Neural-network predictions for possibly hypothetical materials:

ML-r2SCAN run on Ir4Be3Si (I4/mmm) finished: formation energy = -0.71 eV/atom
ML-r²SCAN with HSE06's shift run on glassy Si₁₅.₉La₁₂.₄Ti₇.₁O₆₄.₆ (remark: a learned potential made the glass; this method failed a lab check) finished: predicted Tauc gap = 4.59 eV